Machine-learning estimates, not calculations

According to ML-r2SCAN+rVV10, Ag(111) on a C54-structured TiSi₂(010) substrate (remark: this method has passed no lab check, and failed one on pairs that react) has an ideal work of separation (W_sep) of 2.13 J m⁻². At the ML-r2SCAN+rVV10 level, an orthorhombic NiSi(001)/hexagonal V₂AlC(0001) junction shows a separation work of 4.37 J m⁻². At the ML-r2SCAN+rVV10 level, Sb(0001) on MoB(110) (α-MoB structure) (remark: this method has passed no lab check, and failed one on pairs that react) shows an ideal work of separation (W_sep) of 1.26 J m⁻². According to ML-r2SCAN+rVV10, a cubic BaNbO₃(110)/rhombohedral Sr₂NI(101̄4) junction (remark: this method failed a lab check: work of separation) has a separation work of 0.68 J m⁻². At the ML-r2SCAN+rVV10 level, a B2 TiRe(110)/orthorhombic Ta₃N₅(001) junction (remark: this method failed a lab check: work of separation) shows a separation work of 3.52 J m⁻². According to ML-r2SCAN+rVV10, a half-Heusler YPtSb(100)/rock-salt LiI(100) junction has a separation work of 0.47 J m⁻². At the ML-r2SCAN+rVV10 level, a cementite-type Cr₃C(010)/rhombohedral Ni₃C(011̄2) junction shows a separation work of 6.44 J m⁻². According to ML-r2SCAN+rVV10, a hexagonal LiPd(101̄0)/chalcopyrite CuAlTe₂(110) junction (remark: this method failed a lab check: work of separation) has a separation work of 1.64 J m⁻².